However they are worded, all statements below give machine-learned estimates of the named method's results, not calculations or measurements. Some random noise has been added.

For the pair binding energy for neutral pair from neutral constituents (positive means attraction) for the complex formed by O-site F and Mg-site vanadium in MgO, the surrogate HSE06 value is about 1.09 eV.
The surrogate HSE06 functional places the pair binding energy (energy released on pairing) for neutral defects for Ba at the Zn position paired with Br at the S position (Ba_Zn–Br_S) in zinc-blende ZnS at 1.0 eV.
In the case of Br on O's site next to interstitial Fe in α-quartz SiO2 (P3221), the pair binding energy for neutral defects (isolated defects minus complex) from surrogate HSE06 is about -0.40 eV.
Based on surrogate HSE06, the E_b (energy cost of separating the pair) for neutral defects for the Nb–Mg complex (Nb_i–Mg_Ce) in fluorite CeO2 is estimated at about 4.0 eV.
